# Predictions of a model fitted to DFT for materials that may not exist (not calculations)

ML-r2SCAN meta-GGA predicts that KLu(SO4)2 [P-1] has a strongest infrared line of 1114 cm-1. ML-r²SCAN shifted to the HSE06 gap predicts that Al₂Ga₄O₁₂ScY [R3̄] has a direct absorption at 589 nm of 0.0 per μm. ML-r²SCAN+rVV10 gives InN(101̄0) (P6₃mc) deposited on HgF₂(110) (Fm3̄m) an interface dipole of -0.68 eV. ML-r2SCAN meta-GGA gives ZrTiSi [P-62m] an interband ε2 (1.25 eV) of 34.3. ML-r2SCAN meta-GGA gives Ge₂InRu₅Zr₂ [P4/mbm] a resistivity times mean free path of 29.4 ×10⁻¹⁶ Ω m². ML-r²SCAN shifted to the HSE06 gap predicts that Br₂F₄K₂Zn [I4/mmm] has a refractive index at long wavelengths of 1.74. ML-r²SCAN+rVV10 gives Ag₂AuIn [R3m] a volume of 18.4 Å³/atom. ML-r²SCAN+SOC predicts that As₂Hg₂S₆ [R3̄] has a conduction spin splitting coefficient α of 0.0000 eV Å. ML-r²SCAN shifted to the HSE06 gap predicts that Ba₂Bi₂O₅ [P2₁/c] has an onset of direct absorption at 1 per μm of 3.19 eV. ML-r2SCAN meta-GGA gives Ca6Ir(CN2)2N3 [P21212] a Young's modulus of 88 GPa. ML-r2SCAN meta-GGA gives S₄SnW₂ [C2/m] a predicted band gap with spin-orbit coupling of 0.09 eV. ML-r2SCAN meta-GGA gives Au₃CaIr₂ [P6/mmm] a spin polarisation at Fermi level of -24 %. ML-r²SCAN+rVV10 gives AsSc₅Te₄ [Immm] an interband ε2 (1 eV) of 7.0. ML-r²SCAN+rVV10 with HSE06 band edges predicts that iodine incorporated on the selenium sublattice in MoSe₄W [P6̄m2] (remark: further charges may be stable) has a transition level below conduction band (+1/0) of 0.31 eV. ML-r2SCAN meta-GGA gives Sc5Cu3 [P4/mmm] a resistivity times mean free path along worst axis of 36.8 ×10⁻¹⁶ Ω m². ML-r²SCAN+rVV10 gives Ca₂SSe [R3̄m] (evaluated at temperature T = 300 K) a frequency below which heat is carried (90%) of 167 cm-1.